# Predictions of a model fitted to DFT for possibly hypothetical materials

We ran ML-r²SCAN+U on Ni2O(PO4) (space group I41/amd) (remark: without LO-TO splitting) and found that its highest zone-center phonon frequency is 1069 cm⁻¹.
We ran ML-r²SCAN+rVV10 on orthorhombic TaAg2 (space group Cmcm) and found that its bulk modulus is 150 GPa.